ML estimates.

SrPuCl4 [C2/c, no. 15] / ML-HSE06 hybrid DFT / estimated band gap: 1.35 eV
K2Mo2O7 [Fmm2] / ML-G0W0 with spin-orbit coupling / estimated band gap: 5.56 eV